Formula  Symmetry  Case  Method  Remark  Result
monoclinic Na2LaCeSe4  #10  -  ML-r²SCAN+rVV10  -  electron effective mass m* 8.0 mₑ
Pnma BiCuS2(001) on Pnma Ni2Si(001)  -  -  ML-r²SCAN+rVV10  this method failed a lab check  interface separation energy 1.67 J/m²
orthorhombic Mg8PdPt2  #71  -  ML-r2SCAN meta-GGA  without LO-TO splitting  maximum zone-center phonon frequency (no LO-TO splitting) 319 cm^-1
trigonal Ta4W2Ti3  #164  -  ML-r2SCAN meta-GGA  -  compression modulus 184 GPa
CuAu (101)/MgGeAs2 (100)  -  -  ML-r²SCAN+rVV10 with HSE06 band edges  this method failed a lab check  Schottky barrier height for electrons 0.93 eV
monolayer PdSe2 on PtTe2  -  -  ML-r²SCAN+rVV10  -  W_ad (unrelaxed) 0.31 J/m²
Ag3TaS4  P-43m  neutral S vacancy, S-rich  ML-r²SCAN+rVV10  -  formation energy E_f 2.53 eV
NiAl (110) on top of zircon-structured ZrSiO4 (101)  -  -  ML-r²SCAN+rVV10  this method failed a lab check  work of interfacial separation per unit area 1.28 J/m²
Sr3B2N4  P212121  (011) surface, from the bulk band edges  ML-r2SCAN meta-GGA  -  ionization potential 3.30 eV
orthorhombic NaAsSn  #62  neutral vacancy on the sodium sublattice, Na-rich  ML-r2SCAN meta-GGA  -  formation energy E_f 1.63 eV
rhombohedral Na4Mo14N21  #146  (0001) slab  ML-r2SCAN meta-GGA  -  specific surface energy 1.01 J/m²
orthorhombic SrHf4N6  #63  (0 1 0) slab  ML-r2SCAN meta-GGA  -  ionization potential 3.32 eV
amorphous Ge5Te33S62 (at.%)  -  -  ML-r²SCAN+rVV10  a learned potential made the glass  density ρ 3.66 g/cm³
RuAl (100)/GaGeTe (0001)  -  -  ML-r²SCAN+rVV10 with HSE06 band edges  this method failed a lab check  Schottky barrier height for electrons 0.50 eV
monoclinic BeWO4 (beryllium tungstate)  #13  vacancy-mediated beryllium self-diffusion, ion charge: 2, path: the easiest  ML-r²SCAN+U on a learned potential's paths  -  migration barrier E_m 1.87 eV
tetragonal Ca6Mg3SnO11  #130  (1 0 0) slab  ML-r2SCAN meta-GGA  -  specific surface energy 1.13 J/m²
1L arsenene on a TaSe2 electrode  -  -  ML-r²SCAN+rVV10 with HSE06 band edges  this method failed a lab check  Schottky barrier height for electrons 1.68 eV
tetragonal Fr2TaOCl5  #107  -  ML-r²SCAN+rVV10  -  hole effective mass 2.71 mₑ
Nb6C5 (11-1)/InP (110)  -  -  ML-r²SCAN+rVV10 with HSE06 band edges  this method failed a lab check  Schottky barrier height for electrons 0.46 eV
rhombohedral ZnAlAsS  #160  -  ML-r2SCAN meta-GGA  -  electron effective mass m* 0.216 mₑ
monoclinic Mg3Ta2V4Si2O16  #14  -  ML-r²SCAN+U  -  electron effective mass m* 4.3 mₑ
hexagonal Nd3Mg3AgCd2  #189  -  ML-r2SCAN meta-GGA  4f levels left out  estimated band gap E_g 0.00 eV
triclinic Zr4Te3Os3RuSe  #1  (1 0 0) slab  ML-r²SCAN+rVV10  -  ionization potential 4.02 eV
amorphous Si0.46Al0.4B0.14O0.777N0.636  -  -  ML-r2SCAN meta-GGA  a learned potential made the glass  static dielectric constant ε_0 7.39
Li2SrHfCl8  P-1  -  ML-r²SCAN+rVV10  without LO-TO splitting  maximum zone-center phonon frequency (no LO-TO splitting) 378 cm^-1
monoclinic CoNi3Se4  #11  (2 0 -1) slab  ML-r2SCAN meta-GGA  -  r²SCAN ΔE_ads(F) 0.56 eV
orthorhombic PdFe2O4  #40  neutral vacancy on the oxygen sublattice, O-rich  ML-r2SCAN meta-GGA  -  formation energy E_f 2.98 eV
cubic Ni3AgPt2  #225  -  ML-r2SCAN meta-GGA  -  unscreened plasma frequency 5.71 eV
triclinic HoCuSn3GeW2O12  #2  -  ML-r2SCAN meta-GGA  -  shear modulus 33.7 GPa
orthorhombic BaCuCrS3  #63  -  ML-r2SCAN meta-GGA  -  static dielectric constant 18.0
In0.75Ga0.25As0.8125Sb0.1875/GaAs1−xSbx (x = 0.9375) interface, (001) orientation, at the in-plane lattice constant of InP  -  -  ML-HSE06 + spin-orbit coupling  this method failed a lab check  E_c(GaAs0.0625Sb0.9375) - E_c(In0.75Ga0.25As0.8125Sb0.1875) 0.90 eV
monoclinic Na3Pu6Tl9Ga2TeS19  #12  -  ML-HSE06 hybrid DFT  -  estimated band gap E_g 1.47 eV